the Au(100)–1L-WSi₂N₄ interface was studied in ML-r2SCAN+rVV10, where its unrelaxed work of separation equals 0.50 J/m².
Within ML-HSE, SbAs4O8F (space group P4mm) is found to have a static dielectric constant of 7.1.
Within ML-r²SCAN, the (213) surface of TaNb6Ga (space group I4/mmm) is found to have a surface energy of 2.39 J/m².
Within ML-r²SCAN, CaHf₂₇O₅₄Zr₂₆ (space group P1̄, triclinic) is found to have a formation energy of -2.88 eV per atom.
A Sb substitutional on Te (SbTe) in GeO₆SrTe (space group P312, trigonal) was studied in ML-r2SCAN with HSE06 band edges (remark: further charges may be stable), where its transition level above valence band (0/-1) equals 1.79 eV.
BaCu₁₄O₈ (space group F222, orthorhombic) was studied in ML-r2SCAN+U, where its predicted band gap equals 1.08 eV.
Within ML-r2SCAN+rVV10, Ba₃K₄Li₆NpTe₁₁ (space group I4/m, tetragonal) is found to have a hole mass of 1.55 m_e.
P₃Pd₁₅Sr₂Zn₂₅ (space group C2, monoclinic) was studied in ML-r²SCAN, where its bulk modulus equals 115 GPa.